{"compound": "amorphous Si28.5Sr9.5O52.7N9.3", "method": "ML-r2SCAN with HSE06's shift", "remark": "a learned potential made the glass; this method failed a lab check", "predicted Tauc optical gap [eV]": 5.68}
{"compound": "amorphous Ba16.3Al10.9Ta10.1Ti1.6O61.1", "method": "ML-r2SCAN with HSE06's shift", "remark": "a learned potential made the glass; this method failed a lab check", "predicted Tauc optical gap [eV]": 5.16}
{"compound": "amorphous Hf28.4Si6.7O54.5N10.4", "method": "ML-r2SCAN with HSE06's shift", "remark": "a learned potential made the glass; this method failed a lab check", "predicted Tauc optical gap [eV]": 4.33}
{"compound": "amorphous SnGeSe (atomic ratio Sn:Ge:Se = 15:60:25)", "method": "ML-r2SCAN with HSE06's shift", "remark": "a learned potential made the glass; this method failed a lab check", "predicted Tauc optical gap [eV]": 0.38}
{"compound": "amorphous AsTeSe (atomic ratio As:Te:Se = 27:8:65)", "method": "ML-r2SCAN with HSE06's shift", "remark": "a learned potential made the glass; this method failed a lab check", "predicted Tauc optical gap [eV]": 1.35}
{"compound": "amorphous Ta43Hf29La28 oxide", "method": "ML-r2SCAN with HSE06's shift", "remark": "a learned potential made the glass; this method failed a lab check", "predicted Tauc optical gap [eV]": 5.01}
{"compound": "amorphous Si24Ge7Te69", "method": "ML-r2SCAN with HSE06's shift", "remark": "a learned potential made the glass; this method failed a lab check", "predicted Tauc optical gap [eV]": 0.95}
{"compound": "amorphous Hf61Si18Al15Zr6 oxynitride with 19% N", "method": "ML-r2SCAN with HSE06's shift", "remark": "a learned potential made the glass; this method failed a lab check", "predicted Tauc optical gap [eV]": 4.23}
{"compound": "amorphous GeSeS (atomic ratio Ge:Se:S = 36:49:15)", "method": "ML-r2SCAN with HSE06's shift", "remark": "a learned potential made the glass; this method failed a lab check", "predicted Tauc optical gap [eV]": 1.54}
{"compound": "amorphous Mg37.1La11.7O44N7.2", "method": "ML-r2SCAN with HSE06's shift", "remark": "a learned potential made the glass; this method failed a lab check", "predicted Tauc optical gap [eV]": 3.50}
{"compound": "amorphous Si18.3Al8.6Bi5.6Ca4.9O62.7", "method": "ML-r2SCAN with HSE06's shift", "remark": "a learned potential made the glass; this method failed a lab check", "predicted Tauc optical gap [eV]": 4.87}
{"compound": "amorphous SnInAs (atomic ratio Sn:In:As = 43:20:37)", "method": "ML-r2SCAN with HSE06's shift", "remark": "a learned potential made the glass; this method failed a lab check", "predicted Tauc optical gap [eV]": 0.30}
{"compound": "amorphous Bi17.1Ti14.5La5.6O62.9", "method": "ML-r2SCAN with HSE06's shift", "remark": "a learned potential made the glass; this method failed a lab check", "predicted Tauc optical gap [eV]": 3.63}
{"compound": "amorphous Al22.4Ba15.1B5.6O57", "method": "ML-r2SCAN with HSE06's shift", "remark": "a learned potential made the glass; this method failed a lab check", "predicted Tauc optical gap [eV]": 5.35}
{"compound": "amorphous Ba24Sb20S26Se30", "method": "ML-r2SCAN with HSE06's shift", "remark": "a learned potential made the glass; this method failed a lab check", "predicted Tauc optical gap [eV]": 2.02}
{"compound": "amorphous Al32.4B7.6O60", "method": "ML-r2SCAN with HSE06's shift", "remark": "a learned potential made the glass; this method failed a lab check", "predicted Tauc optical gap [eV]": 5.92}
{"compound": "amorphous Bi73Zr23Hf4 oxide", "method": "ML-r2SCAN with HSE06's shift", "remark": "a learned potential made the glass; this method failed a lab check", "predicted Tauc optical gap [eV]": 3.23}
{"compound": "amorphous Hf49Si48La3 oxide", "method": "ML-r2SCAN with HSE06's shift", "remark": "a learned potential made the glass; this method failed a lab check", "predicted Tauc optical gap [eV]": 5.97}
{"compound": "amorphous W12.44B11.53Nb5.77Pb0.61O69.65", "method": "ML-r2SCAN with HSE06's shift", "remark": "a learned potential made the glass; this method failed a lab check", "predicted Tauc optical gap [eV]": 4.19}
{"compound": "amorphous Ta65S35 oxide", "method": "ML-r2SCAN with HSE06's shift", "remark": "a learned potential made the glass; this method failed a lab check", "predicted Tauc optical gap [eV]": 4.61}
{"compound": "amorphous Ca20Ge13.6Hf6.4O60", "method": "ML-r2SCAN with HSE06's shift", "remark": "a learned potential made the glass; this method failed a lab check", "predicted Tauc optical gap [eV]": 5.00}
{"compound": "amorphous Si61Ca25Al14 oxynitride with 37% N", "method": "ML-r2SCAN with HSE06's shift", "remark": "a learned potential made the glass; this method failed a lab check", "predicted Tauc optical gap [eV]": 5.27}
{"compound": "amorphous Pb81Ga19 oxide", "method": "ML-r2SCAN with HSE06's shift", "remark": "a learned potential made the glass; this method failed a lab check", "predicted Tauc optical gap [eV]": 2.70}
{"compound": "amorphous GaGeTeS (atomic ratio Ga:Ge:Te:S = 11:15:61:13)", "method": "ML-r2SCAN with HSE06's shift", "remark": "a learned potential made the glass; this method failed a lab check", "predicted Tauc optical gap [eV]": 0.66}
{"compound": "amorphous SnGeTe (atomic ratio Sn:Ge:Te = 3:41:56)", "method": "ML-r2SCAN with HSE06's shift", "remark": "a learned potential made the glass; this method failed a lab check", "predicted Tauc optical gap [eV]": 0.33}
{"compound": "amorphous Mg29.9Zr9.5Ge3.9O56.7", "method": "ML-r2SCAN with HSE06's shift", "remark": "a learned potential made the glass; this method failed a lab check", "predicted Tauc optical gap [eV]": 5.01}
{"compound": "amorphous Ba33.9Ti10.7O55.4", "method": "ML-r2SCAN with HSE06's shift", "remark": "a learned potential made the glass; this method failed a lab check", "predicted Tauc optical gap [eV]": 4.24}
{"compound": "amorphous Ta62Hf38 oxide", "method": "ML-r2SCAN with HSE06's shift", "remark": "a learned potential made the glass; this method failed a lab check", "predicted Tauc optical gap [eV]": 4.77}
{"compound": "amorphous Sb64Te12Se22S2", "method": "ML-r2SCAN with HSE06's shift", "remark": "a learned potential made the glass; this method failed a lab check", "predicted Tauc optical gap [eV]": 0.40}
{"compound": "amorphous Ti89Fe11 oxide", "method": "ML-r2SCAN with HSE06's shift", "remark": "a learned potential made the glass; this method failed a lab check", "predicted Tauc optical gap [eV]": 3.93}
{"compound": "amorphous SiTeS (atomic ratio Si:Te:S = 19:63:18)", "method": "ML-r2SCAN with HSE06's shift", "remark": "a learned potential made the glass; this method failed a lab check", "predicted Tauc optical gap [eV]": 0.78}
{"compound": "amorphous AsSbSe (atomic ratio As:Sb:Se = 33:28:39)", "method": "ML-r2SCAN with HSE06's shift", "remark": "a learned potential made the glass; this method failed a lab check", "predicted Tauc optical gap [eV]": 0.95}